These calculated values have been blurred a little, so none is exact

A-type La2O3, Al substituting for La directly beside a single Al atom replacing La by approximate HSE06 (remark: some electrons of Al_La–Al_La(-2) may be the host's own) => CBM-referenced depth of ε(0/-2) -0.06 eV
β-Ga2O3 (space group C2/m), one Li atom in an interstitial position and one Li atom in place of a host Ga atom on neighbouring sites by approximate HSE06 => charge-neutral pair binding energy 4.33 eV
hafnon, HfSiO4, complex of lanthanum on the hafnium site and silicon replacing a hafnium atom by approximate HSE06 => binding energy (positive if they attract) (La_Hf(-1) + Si_Hf(-2) → La_Hf–Si_Hf(-3)) 0.66 eV
Hf0.5Zr0.5O2 in hafnia's polar orthorhombic form, with Hf and Zr in alternate (001) planes, Y_Hf-V_O pair by approximate HSE06 => 0/-1 ionization level above the VBM 4.03 eV